Machine-learning estimates, not calculations

crystal, symmetry, case, method, result
CdTe, F-43m, "vacancy-mediated Be diffusion, zinc-blende, on Cd's site, paired with a vacancy of Cd, charge -2", ML-r2SCAN, activation energy for migration 1.66 eV
Ge, Fd-3m, "diffusing Br interstitials in charge state -1, diamond-cubic", ML-predicted HSE06, hopping barrier for long-range diffusion 1.17 eV
Al2O3, R-3c, "Sn_int in the +2 charge state, corundum", surrogate HSE06, migration barrier 2.44 eV
ZnO, P63mc, "interstitial C atoms [-2], wurtzite", ML-predicted r2SCAN, migration enthalpy 1.42 eV
HfO2, -, "Pd in interstitial configuration in charge state +2, polar orthorhombic", estimated r2SCAN, migration energy 2.23 eV
YF3, -, "interstitially diffusing Zr with charge +2, orthorhombic", ML-estimated r2SCAN, energy barrier for diffusion (excluding formation) 1.67 eV
ZrO2, P42/nmc, "substitutional C on the O sublattice diffusing with a O vacancy with charge +2, tetragonal", ML-predicted r2SCAN, diffusion barrier 1.37 eV
C, -, "Mn on interstitial sites with charge +2, diamond-cubic", surrogate r2SCAN, kinetic barrier to long-range diffusion 2.03 eV
anatase TiO2, -, interstitial Cr atoms with charge +1, ML-HSE06, long-range migration barrier 0.82 eV
YOF, R-3m, "migration of interstitial tungsten, rhombohedral, charge 0", surrogate r2SCAN, kinetic barrier to long-range diffusion 1.71 eV
rhombohedral LiTaO3, -, mobile interstitial Ba carrying total charge +2, estimated r2SCAN, energy barrier for diffusion (excluding formation) 1.94 eV
rutile GeO2, -, La interstitial [+3], estimated r2SCAN, activation energy for migration 1.49 eV
zinc-blende GaP, -, interstitial Mo atom in charge state +2, ML-estimated r2SCAN, long-range migration barrier 1.33 eV
ZnTe, F-43m, "diffusing Zr interstitials in the +1 charge state, zinc-blende", surrogate r2SCAN, diffusion barrier 1.56 eV
BAs, F-43m, "-1 state of Zr on B moving with a neighbouring V_B, zinc-blende", ML-HSE06, activation energy for migration 3.79 eV
SiO2, P3221, "Ag atom at an interstitial site carrying total charge +2, α-quartz", ML-predicted r2SCAN, hopping barrier for long-range diffusion 0.2 eV
SiC, F-43m, "sulfur migration by the interstitial mechanism, 3C, charge +1", surrogate r2SCAN, migration barrier 1.83 eV
InP, -, "Sr on the In site paired with a In vacancy carrying total charge -4, zinc-blende", ML-estimated r2SCAN, migration enthalpy 1.99 eV
InGaZnO4, P2/m, "Si migration by the interstitial mechanism, ordered crystalline, charge 0", ML-estimated r2SCAN, rate-limiting migration barrier 0.83 eV
Ga2O3, -, "Re_Ga + V_Ga complex in the +1 charge state, β-phase", ML-predicted HSE06, migration barrier 3.05 eV
ZrSiO4, -, "diffusing Ni interstitials in charge state +1, zircon-type", ML-predicted r2SCAN, kinetic barrier to long-range diffusion 0.37 eV
SrTiO3, I4/mcm, "nickel migration by the interstitial mechanism, tetragonal, charge 0", ML-predicted r2SCAN, kinetic barrier to long-range diffusion 1.03 eV
rutile SnO2, -, Hf in interstitial configuration in charge state +2, ML-estimated r2SCAN, long-range migration barrier 1.78 eV
Y2O3, Ia-3, "migration of interstitial Mg, bixbyite, charge 0", ML-r2SCAN, migration enthalpy 1.12 eV